The numbers that follow are not calculations or measurements: all are machine-learned estimates of what the specified method would give. Some random noise has been added.

With exchange and correlation described by ML-estimated r2SCAN, the segregation energy (minimum dopant energy over interface sites minus its energy within the semiconductor) for a substitutional As atom at the boundary between Si(111) and a film of Sn (white tin) (remark: an idealized interface) is -0.9 eV.
Evaluating the interfacial dopant segregation energy for Sb at a site normally held by Si where amorphous Sc0.6La0.4O1.5 meets Si(001) (remark: an idealized interface; a learned potential made the glass) with ML-estimated r2SCAN gives -0.7 eV.
Using ML-estimated r2SCAN, we find that the best-site segregation energy for substitutional S on the Ge site at the junction of Pt5Ga3 (relaxed from COD 1523253) and Ge(001) (remark: an idealized interface) is -1.97 eV.
For W at an interstitial site at the interface between Tl (hcp) and Ge(111) (remark: an idealized interface), ML-estimated r2SCAN gives the dopant segregation energy as about -2.0 eV.
The ML-estimated r2SCAN segregation energy (best interface site versus semiconductor bulk, negative values favour pile-up) for an interstitial W atom at the Ta3Au (relaxed from COD 1510309)/Si(110) interface (remark: an idealized interface) is about -3.8 eV.
For the solute segregation energy (energy with the dopant at its preferred interface site less that with it in the semiconductor) of an interface between CaGe and Si(001) containing an interstitial Ni atom (remark: an idealized interface), ML-estimated r2SCAN yields -0.5 eV.
Result for interstitial Hf sitting between the Cd film and the Si(110) surface (remark: an idealized interface), ML-estimated r2SCAN level, segregation energy (minimum dopant energy over interface sites minus its energy within the semiconductor): about -1.9 eV.
Going by ML-estimated r2SCAN, the segregation energy per dopant atom for B on the Si sublattice where V3Pd meets Si(110) (remark: an idealized interface) should be about -0.4 eV.
ML-estimated r2SCAN | Nb on Si(001) with As on a host lattice site at the interface (remark: an idealized interface) | dopant segregation energy (positive if the dopant prefers the semiconductor interior to every interface site) | -0.9 eV
